# Learned estimates of DFT results for real and hypothetical materials

[ML-r2SCAN] monoclinic AuCaMgNpY in Pm: daylight through a 10 nm film = 30 %
[ML-r2SCAN] rhombohedral Al₃CoO₆ in R3̄, neutral point defect V_O: change of the net moment by a vacancy = -0.01 μB
[ML-r2SCAN] orthorhombic Al₇Ca₂Ge₂La₅Pd₂ in Amm2: bulk over shear modulus = 1.8
[ML-r2SCAN] SeO3 in P4/nmm: hole mass (in the ab plane) = 2.1 m_e